Properties predicted by machine learning for known or invented materials:

When trigonal BaZrV2O8 in P-3m1 is calculated with ML-DFT (r2SCAN), the effective hole mass is 2.48 m_e.
When ZrTi2Si in Immm is calculated with ML-DFT (r2SCAN), the plasma frequency ωp is 3.22 eV.
We ran ML-DFT (r2SCAN) on N in Ta at 700 K and found that its grain-boundary segregation free energy ΔG_seg is -1.27 eV.
We ran ML-r2SCAN+rVV10 with HSE06 band edges on the polar orthorhombic hafnia-type ZrO2(210)–Rh(111) interface and found that its n-type Schottky barrier height is 2.53 eV.